| Compound | Case | Theory | Solution energy relative to the elemental solute [eV] |
|---|---|---|---|
| platinum | dilute Cu solute | ML-r²SCAN | -0.45 |